Surrogate-model predictions

Crystal; Method; Remark; W_sep [J m-2]
GaF3(10-14) with a CuAu(001) overlayer; estimated r²SCAN+rVV10; this method failed a lab check: work of separation; 1.1
Cu6Sn5(100) with a Nb3Al2C(110) overlayer; estimated r²SCAN+rVV10; -; 2.9
Im-3m V(110) on Pm-3m VRh3(110); estimated r²SCAN+rVV10; -; 5.3
P4/nmm AgLaOS(001) on P-4m2 Si3Ge(110) [diamond structure (100)]; estimated r²SCAN+rVV10; -; 2.4
R-3m Bi(0001) on F-43m CdSe(111)A; estimated r²SCAN+rVV10; this method failed a lab check: work of separation; 0.4
Al3Sc(111) bonded to Ti-ended PbTiO3(100); estimated r²SCAN+rVV10; this method failed a lab check: a work of adhesion's change between two substrates; 1.5
MgF2(110) with a KF(100) overlayer; estimated r²SCAN+rVV10; -; 0.6
Sr3Sn2O7(100) with an InGaP2(001) [zincblende (100)] overlayer; estimated r²SCAN+rVV10; -; 1.1
Fm-3m Li2O(111) on Fm-3m Na2O(111); estimated r²SCAN+rVV10; -; 0.6
BAs(100) with a TbN(100) overlayer; estimated r²SCAN+rVV10; -; 2.5
InS(101) with an Ag3Sn(100) overlayer; estimated r²SCAN+rVV10; this method failed a lab check: work of separation; 0.8
P63/mmc ScTe(10-13) on Pm-3m CoGa(110); estimated r²SCAN+rVV10; -; 2.2